Surrogate-model predictions

FeP₂(010) [Pnnm] with a GeO₂(011̄1) [P3₁21] overlayer
functional: ML-predicted r2SCAN+rVV10
work of separation: 1.52 J/m²

Er(101̄0) [P6₃/mmc] with a BaMoO₃(100) [Pm3̄m] overlayer
functional: ML-predicted r2SCAN+rVV10
work of separation: 3.38 J/m²

BaWO₄(101) [I4₁/a] with a WSe₂(0001) [P6₃/mmc] overlayer
functional: ML-predicted r2SCAN+rVV10
work of separation: 0.28 J/m²

C2/m TiO(20-1) on Pm-3m ScRh3(100)
functional: ML-predicted r2SCAN+rVV10
work of separation: 3.98 J/m²